Predictions of a model fitted to DFT

With ML-HSE06 + spin-orbit coupling, we obtain for the Hg₀.₅Mg₀.₅S/GaAs interface, strained to InP (001) (remark: this method failed a lab check) a valence band offset Ev(first layer) − Ev(second layer) of -1.38 eV.
Calculations on the In₀.₂₅Al₀.₁₂₅Ga₀.₆₂₅As/In₀.₅₆₂₅Al₀.₁₈₇₅Ga₀.₂₅As interface, strained to In₀.₅₆₂₅Ga₀.₄₃₇₅As₀.₃₁₂₅P₀.₆₈₇₅ (001) with ML-HSE06 + spin-orbit coupling (remark: this method failed a lab check) yield a valence band offset Ev(first layer) − Ev(second layer) of -0.05 eV.
With ML-HSE06 + spin-orbit coupling, we obtain for the In₀.₂₅Ga₀.₇₅As₀.₉₃₇₅P₀.₀₆₂₅/Si₀.₅₃₁₂₅Ge₀.₄₆₈₇₅ interface, strained to GaAs (110) (remark: this method failed a lab check) a valence band offset Ev(first layer) − Ev(second layer) of -0.11 eV.
With ML-HSE06 + spin-orbit coupling, we obtain for the In₀.₈₇₅Ga₀.₁₂₅As/Al₀.₂₅Ga₀.₇₅As₀.₃₁₂₅Sb₀.₆₈₇₅ interface, strained to In₀.₆₂₅Al₀.₃₇₅As (001) (remark: this method failed a lab check) a valence band offset Ev(first layer) − Ev(second layer) of -0.34 eV.
Calculations on the Al₀.₈₁₂₅Ga₀.₁₈₇₅P/GaAs interface, strained to GaP (001) with ML-HSE06 + spin-orbit coupling (remark: this method failed a lab check) yield a valence band offset Ev(first layer) − Ev(second layer) of -1.21 eV.
With ML-HSE06 + spin-orbit coupling, we obtain for the In₀.₂₅Ga₀.₇₅As₀.₇₅Sb₀.₂₅/Al₀.₆₈₇₅Ga₀.₃₁₂₅As₀.₇₅Sb₀.₂₅ interface, strained to InP (001) (remark: this method failed a lab check) a valence band offset Ev(first layer) − Ev(second layer) of 0.29 eV.
Calculations on In0.4375Ga0.5625P/Al0.125Ga0.875As0.75Sb0.25 on GaAs(110) with ML-HSE06 + spin-orbit coupling (remark: this method failed a lab check) yield a valence band offset Ev(first layer) − Ev(second layer) of -0.81 eV.
With ML-HSE06 + spin-orbit coupling, we obtain for the In₀.₁₈₇₅Al₀.₄₃₇₅Ga₀.₃₇₅As₀.₈₁₂₅P₀.₁₈₇₅/In₀.₅Al₀.₁₂₅Ga₀.₃₇₅As interface, strained to CdS (001) (remark: this method failed a lab check) a valence band offset Ev(first layer) − Ev(second layer) of -0.12 eV.
Calculations on the InAs₀.₁₂₅P₀.₈₇₅/In₀.₂₅Ga₀.₇₅As₀.₂₅Sb₀.₇₅ interface, strained to InP (001) with ML-HSE06 + spin-orbit coupling (remark: this method failed a lab check) yield a valence band offset Ev(first layer) − Ev(second layer) of -1.08 eV.
With ML-HSE06 + spin-orbit coupling, we obtain for the Al₀.₃₇₅Ga₀.₆₂₅As₀.₉₃₇₅P₀.₀₆₂₅/Al₀.₆₈₇₅Ga₀.₃₁₂₅P interface, strained to GaAs₀.₈₇₅P₀.₁₂₅ (001) (remark: this method failed a lab check) a valence band offset Ev(first layer) − Ev(second layer) of 0.53 eV.
Calculations on the ZnS₀.₃₁₂₅Te₀.₆₈₇₅/ZnS₀.₆₂₅Te₀.₃₇₅ interface, strained to GaAs (110) with ML-HSE06 + spin-orbit coupling (remark: this method failed a lab check) yield a valence band offset Ev(first layer) − Ev(second layer) of 0.46 eV.
With ML-HSE06 + spin-orbit coupling, we obtain for the GaAs₀.₁₂₅P₀.₈₇₅/ZnS₀.₁₂₅Se₀.₈₇₅ interface, strained to GaSb (110) (remark: this method failed a lab check) a valence band offset Ev(first layer) − Ev(second layer) of 0.66 eV.
With ML-HSE06 + spin-orbit coupling, we obtain for GaAs0.3125Sb0.6875/In0.0625Al0.875Ga0.0625As on In0.232Ga0.768As(001) (remark: this method failed a lab check) a valence band offset Ev(first layer) − Ev(second layer) of 1.23 eV.
Calculations on the In₀.₁₂₅Al₀.₁₈₇₅Ga₀.₆₈₇₅As₀.₁₈₇₅Sb₀.₈₁₂₅/InAs₀.₉₃₇₅Sb₀.₀₆₂₅ interface, strained to InAs (001) with ML-HSE06 + spin-orbit coupling (remark: this method failed a lab check) yield a valence band offset Ev(first layer) − Ev(second layer) of 0.37 eV.
With ML-HSE06 + spin-orbit coupling, we obtain for the Al₀.₈₇₅Ga₀.₁₂₅As/Al₀.₅Ga₀.₅As₀.₂₅Sb₀.₇₅ interface, strained to GaAs (001) (remark: this method failed a lab check) a valence band offset Ev(first layer) − Ev(second layer) of -1.24 eV.
With ML-HSE06 + spin-orbit coupling, we obtain for the Hg₀.₅Cd₀.₅Te/Cd₀.₃₁₂₅Mg₀.₆₈₇₅Te interface, strained to MgSe₀.₁₈₇₅Te₀.₈₁₂₅ (110) (remark: this method failed a lab check) a valence band offset Ev(first layer) − Ev(second layer) of 0.80 eV.
Calculations on the In₀.₃₇₅Al₀.₆₂₅As/Al₀.₁₂₅Ga₀.₈₇₅As₀.₅₆₂₅Sb₀.₄₃₇₅ interface, strained to Si₀.₀₃Ge₀.₉₇ (001) with ML-HSE06 + spin-orbit coupling (remark: this method failed a lab check) yield a valence band offset Ev(first layer) − Ev(second layer) of -0.73 eV.
Calculations on In0.8125Ga0.1875As0.0625P0.9375/Al0.5Ga0.5P on InP(001) with ML-HSE06 + spin-orbit coupling (remark: this method failed a lab check) yield a valence band offset Ev(first layer) − Ev(second layer) of -0.06 eV.
With ML-HSE06 + spin-orbit coupling, we obtain for the In₀.₈₇₅Ga₀.₁₂₅As/In₀.₃₁₂₅Ga₀.₆₈₇₅As interface, strained to InP (001) (remark: this method failed a lab check) a valence band offset Ev(first layer) − Ev(second layer) of 0.04 eV.
Calculations on the In₀.₈₁₂₅Ga₀.₁₈₇₅P/In₀.₅₆₂₅Ga₀.₄₃₇₅As interface, strained to In₀.₃₇₅Al₀.₆₂₅As (001) with ML-HSE06 + spin-orbit coupling (remark: this method failed a lab check) yield a valence band offset Ev(first layer) − Ev(second layer) of -0.48 eV.
Calculations on the In₀.₁₂₅Ga₀.₈₇₅P/In₀.₀₆₂₅Al₀.₉₃₇₅P interface, strained to Al₀.₁₂₅Ga₀.₈₇₅P (001) with ML-HSE06 + spin-orbit coupling (remark: this method failed a lab check) yield a valence band offset Ev(first layer) − Ev(second layer) of 0.57 eV.
With ML-HSE06 + spin-orbit coupling, we obtain for Al0.5625Ga0.4375Sb/In0.125Al0.875As0.6875P0.3125 on InP(001) (remark: this method failed a lab check) a valence band offset Ev(first layer) − Ev(second layer) of 1.06 eV.
With ML-HSE06 + spin-orbit coupling, we obtain for the CdS₀.₂₅Se₀.₄₃₇₅Te₀.₃₁₂₅/In₀.₁₈₇₅Al₀.₈₁₂₅As₀.₃₇₅Sb₀.₆₂₅ interface, strained to GaSb (001) (remark: this method failed a lab check) a valence band offset Ev(first layer) − Ev(second layer) of -0.69 eV.
Calculations on the GaAs/In₀.₁₈₇₅Al₀.₈₁₂₅As₀.₈₁₂₅P₀.₁₈₇₅ interface, strained to GaAs (001) with ML-HSE06 + spin-orbit coupling (remark: this method failed a lab check) yield a valence band offset Ev(first layer) − Ev(second layer) of 0.49 eV.